# Properties predicted by machine learning for real and hypothetical materials (not calculations)

ML-r2SCAN+rVV10 with HSE06 band edges run on Cd2SnSiAs4 in I-4, #82, In substituting for Si (remark: further charges may be stable) finished: transition level above valence band (0/-1) = 0.01 eV
ML-HSE run on SrZrVO5 in C2/c, #15 finished: predicted band gap = 2.20 eV
ML-HSE run on CaSrCu2Se2F2 in C2/m finished: electronic permittivity = 5.00
ML-r2SCAN+rVV10 run on amorphous AlHfZrOx (Al:Hf:Zr = 46:32:22) (remark: a learned potential made the glass) finished: Young's modulus = 149 GPa
ML-r2SCAN+rVV10 run on amorphous HfZrTiAlOx (Hf:Zr:Ti:Al = 44:31:13:12) (remark: a learned potential made the glass) finished: density = 6.94 g/cm³
ML-HSE run on NaAcN2H2 in Cm, #8, native Ac interstitial (remark: further charges may be stable) finished: transition level above valence band (+1/0) = 2.92 eV
ML-GW (G₀W₀@HSE06) run on Sr2Ca2TlVO8 in P2/m, #10 finished: predicted band gap = 3.49 eV
ML-r2SCAN+U run on MgZn6V12O24 in P1, #1, for T = 300 K finished: isotopically pure lattice thermal conductivity = 16.8 W/(m K)
ML-r²SCAN run on La5TiCu2Sn4 in P-3, #147 finished: bulk modulus = 59 GPa
ML-r2SCAN+D3 run on amorphous Sn–Ga–Si–Se (11 at.% Sn, 10 at.% Ga, 11 at.% Si and 68 at.% Se) (remark: a learned potential made the glass) finished: formation energy = -0.35 eV/atom
ML-r2SCAN+rVV10 run on Ag4ZnP12 in P21/c, #14 (remark: without LO-TO splitting) finished: highest zone-center phonon frequency = 470 cm⁻¹
ML-r2SCAN+U run on SiNi4B2H4O11 in R-3 finished: hole mass = 10.2 m_e
ML-HSE run on CaNiO2 in P4/m, #83 finished: electronic permittivity = 4.27
ML-r²SCAN run on La8InNi9Ru in Fm-3m finished: predicted band gap = 0.00 eV
ML-HSE06 + SOC run on junction between Sn and AlAs, pseudomorphic on Si0.3125Ge0.6875(001) (remark: this method failed a lab check) finished: hole barrier from the first layer into the second = 1.31 eV
ML-r²SCAN run on TiRuO4 in Pca21 finished: predicted band gap = 0.06 eV